According to ML-r2SCAN+rVV10, I2NbSe2 (111) (C2, No. 5) has a VBM depth below vacuum of 5.40 eV. At the ML-r²SCAN level, a (100) slab of Li2CuAs (lithium copper arsenide) (Cmcm, No. 63) shows a VBM depth below vacuum of 2.82 eV. At the ML-r2SCAN+rVV10 level, a (001) slab of K2Li2PuS4 (potassium lithium plutonium sulfide) (P-1, No. 2) shows a VBM depth below vacuum of 3.26 eV. At the ML-r²SCAN level, a (010) slab of Ba2ZnWO6 (barium zinc tungsten oxide) (P2_1/c, No. 14) shows a VBM depth below vacuum of 5.93 eV. According to ML-r²SCAN, O11Sb2Sr6 (1-11) (P1, No. 1) has a VBM depth below vacuum of 4.19 eV. According to ML-r2SCAN+D4, a (100) slab of SnTe (tin telluride) (Pnma, No. 62) has a VBM depth below vacuum of 4.39 eV. According to ML-r²SCAN, C3H8N4O2S (001) (P2_1/c, No. 14) has a VBM depth below vacuum of 5.99 eV. According to ML-r²SCAN, a (001) slab of ZrRuWO6 (zirconium ruthenium tungsten oxide) (P-1, No. 2) has a VBM depth below vacuum of 4.99 eV. According to ML-r2SCAN+rVV10, a (0001) slab of RbK2Ag3Sb2 (rubidium potassium silver antimonide) (R-3m, No. 166) has a VBM depth below vacuum of 2.71 eV. At the ML-r²SCAN level, a (150) slab of CaTiO3 (calcium titanium oxide) (Cmcm, No. 63) shows a VBM depth below vacuum of 6.02 eV. According to ML-r2SCAN+rVV10, a (11-20) slab of LuCuCd2Te4 (lutetium copper cadmium telluride) (R3m, No. 160) has a VBM depth below vacuum of 5.09 eV. According to ML-r²SCAN, Cs4GeSi3 (111) (P-43n, No. 218) has a VBM depth below vacuum of 1.91 eV. According to ML-r2SCAN+rVV10, F12P2Si4 (10-2) (P2_1/c, No. 14) has a VBM depth below vacuum of 6.97 eV. According to ML-r²SCAN, F6GeSi (010) (Cc, No. 9) has a VBM depth below vacuum of 8.78 eV. According to ML-r²SCAN, a (10-14) slab of Sr3Cu2O4 (strontium copper oxide) (R-3m, No. 166) has a VBM depth below vacuum of 3.33 eV. At the ML-r²SCAN level, the (102) surface of Cu3SiO5 (P42/mcm) shows a VBM depth below vacuum of 5.94 eV. According to ML-r²SCAN, AsS3Y3 (111) (I4_132, No. 214) has a VBM depth below vacuum of 4.85 eV. At the ML-r²SCAN level, a (132) slab of Li2Sc2ZrSe6 (lithium scandium zirconium selenide) (C2/m, No. 12) shows a VBM depth below vacuum of 5.67 eV. At the ML-r2SCAN+rVV10 level, CaIO2Sb (311) (Cmcm, No. 63) shows a VBM depth below vacuum of 5.53 eV. At the ML-r2SCAN+rVV10 level, a (100) slab of Rh2O3 (rhodium oxide) (Pna2_1, No. 33) shows a VBM depth below vacuum of 5.02 eV. At the ML-r2SCAN+rVV10 level, Bi2Cl3Cs3I6 (0001) (P-3m1, No. 164) shows a VBM depth below vacuum of 6.18 eV. According to ML-r2SCAN+D4, the (10-11) surface of YBr2 (P63/mmc) has a VBM depth below vacuum of 4.05 eV. At the ML-r²SCAN level, AsGe4In4P3Si4 (001) (P2_1, No. 4) shows a VBM depth below vacuum of 5.04 eV. At the ML-r2SCAN+rVV10 level, C15H17BrN2O4 (11-1) (P2_1, No. 4) shows a VBM depth below vacuum of 5.61 eV.